Surrogate-model predictions

Calculations on cubic LaPb₃ (111)/TaN (101̄0) [P6̄m2] with ML-estimated r²SCAN+rVV10 yield a work per unit area to separate the interface into two free surfaces of 1.2 J m-2.